Rough figures, taken from calculations and perturbed at random

When the C-Ge pair (C_N–Ge_Al) in AlN is calculated with approximate hybrid DFT (HSE06), the trap level Et − Ev (+/0) is 0.82 eV. We ran approximate hybrid DFT (HSE06) on F on O's site in monoclinic HfO2 (P21/c) and found that its trap level Et − Ev (+/0) is 5.42 eV. We ran approximate hybrid DFT (HSE06) on the Si-Si pair (Si_Zr–Si_Zr) in m-O2Zr and found that its trap level Et − Ev (+/0) is 0.95 eV. When the N-F pair (N_O–F_i) in bixbyite In2O3 (No. 206) is calculated with approximate hybrid DFT (HSE06) (remark: N_O–F_i can rearrange into a lower defect), the trap level Et − Ev (-/2-) is 2.14 eV. We ran approximate hybrid DFT (HSE06) on the C-F pair (C_Si–F_i) in α-quartz O2Si (remark: some electrons of C_Si–F_i(-3) may be the host's own; C_Si–F_i(-3) may not be converged; C_Si–F_i can rearrange into a lower defect) and found that its trap level Et − Ev (2-/3-) is 7.33 eV. When the As-Mn pair (As_N–Mn_Ga) in GaN is calculated with approximate hybrid DFT (HSE06), the trap level Et − Ev (2+/+) is 0.74 eV. When the N-Y pair (N_O–Y_Hf) in hafnon (HfO4Si) is calculated with approximate hybrid DFT (HSE06), the trap level Et − Ev (-/2-) is 2.93 eV. We ran approximate hybrid DFT (HSE06) on the C-N pair (C_O–N_O) in monoclinic ordered Hf0.5Zr0.5O2 (No. 7) (ordered alloy phase) (remark: a level of C_O–N_O may be missing) and found that its trap level Et − Ev (+/0) is 3.79 eV. When P on Si's site next to interstitial Si in diamond cubic Si (Fd-3m) is calculated with approximate hybrid DFT (HSE06) (remark: P_Si–Si_i(+1) has rearranged away from the named sites; P_Si–Si_i(0) has rearranged away from the named sites), the trap level Et − Ev (+/0) is 0.39 eV. When the vacancy-H pair (V_Sc–H_i) in cubic O3Sc2 (No. 206) is calculated with approximate hybrid DFT (HSE06), the trap level Et − Ev (2-/4-) is 5.03 eV. When Si on Al's site next to a vacancy of O in α-Al2O3 (R-3c) is calculated with approximate hybrid DFT (HSE06) (remark: Si_Al–v_O(-3) can rearrange into a lower defect; Si_Al–v_O can rearrange into a lower defect), the trap level Et − Ev (2-/3-) is 7.66 eV. When the Ca-Li pair (Ca_Ga–Li_Ga) in β-Ga2O3 is calculated with approximate hybrid DFT (HSE06) (remark: the host may rearrange around Ca_Ga–Li_Ga(+1)), the trap level Et − Ev (+/0) is 0.67 eV. When the Zn-vacancy pair (Zn_Sn–V_O) in rutile O2Sn is calculated with approximate hybrid DFT (HSE06), the trap level Et − Ev (+/0) is 0.88 eV. We ran approximate hybrid DFT (HSE06) on Ge on Si's site next to O on N's site in beta-Si3N4 (P63/m) and found that its trap level Et − Ev (+/-) is 3.12 eV. We ran approximate hybrid DFT (HSE06) on N on S's site next to a vacancy of Mo in 2H-MoS2 (P63/mmc) (remark: N_S–v_Mo(-1) can rearrange into a lower defect; N_S–v_Mo can rearrange into a lower defect) and found that its acceptor ionization energy (0/-) is 0.29 eV. When the Mg-Sn pair (Mg_C–Sn_C) in cubic diamond (C) is calculated with approximate hybrid DFT (HSE06), the acceptor ionization energy (0/-) is 4.77 eV. When the S-vacancy pair (S_O–V_Zn) in OZn is calculated with approximate hybrid DFT (HSE06) (remark: S_O–v_Zn can rearrange into a lower defect), the trap level Et − Ev (0/2-) is 2.25 eV. We ran approximate hybrid DFT (HSE06) on an oxygen divacancy (V_O–V_O) in MgO and found that its trap level Et − Ev (2+/+) is 3.23 eV. We ran approximate hybrid DFT (HSE06) on a substitutional Cl impurity at the C site adjacent to a substitutional vanadium impurity at the Si site in 4H-CSi (remark: Cl_C–vanadium_Si(+4) may not be converged; at or just beyond a band edge in HSE06) and found that its trap level Et − Ev (4+/3+) is 0.07 eV. We ran approximate hybrid DFT (HSE06) on an oxygen divacancy (V_O–V_O) in wurtzite BeO (No. 186) (remark: v_O–v_O(-4) may not be converged) and found that its trap level Et − Ev (2-/4-) is 9.14 eV.